- C27H28AsAt2PPd (P1, no. 1): ML-r2SCAN+rVV10 E_coh with spin-orbit coupling 4.80 eV atom⁻¹
- Ga2Pt7Hf (I4/mmm, no. 139): ML-r2SCAN meta-GGA E_coh with spin-orbit coupling 5.50 eV atom⁻¹
- In14GeSb (Amm2, no. 38): ML-r2SCAN meta-GGA E_coh with spin-orbit coupling 2.29 eV atom⁻¹
- Au2Sc (P6/mmm, no. 191): ML-r2SCAN meta-GGA E_coh with spin-orbit coupling 4.48 eV atom⁻¹
- ZrTaCO (I4mm, no. 107): ML-r2SCAN meta-GGA E_coh with spin-orbit coupling 7.52 eV atom⁻¹
- PdPt5Mg6 (Cmmm, no. 65): ML-r2SCAN meta-GGA E_coh with spin-orbit coupling 4.19 eV atom⁻¹
- Y5Sb4Te (Immm, no. 71): ML-r2SCAN+rVV10 E_coh with spin-orbit coupling 4.93 eV atom⁻¹
- Cu3Mn2As4 (P63/mmc, no. 194): ML-r2SCAN meta-GGA E_coh with spin-orbit coupling 3.44 eV atom⁻¹
- Sn3Ga2Sr3 (Cmcm, no. 63): ML-r2SCAN meta-GGA E_coh with spin-orbit coupling 3.11 eV atom⁻¹
- K2CsAl3F12 (R-3m): ML-r2SCAN meta-GGA E_coh with spin-orbit coupling 5.02 eV atom⁻¹
- In(SeO3)F (P-1): ML-r2SCAN+rVV10 E_coh with spin-orbit coupling 3.98 eV atom⁻¹
- Au2TiSc (Fm-3m, no. 225): ML-r2SCAN meta-GGA E_coh with spin-orbit coupling 4.61 eV atom⁻¹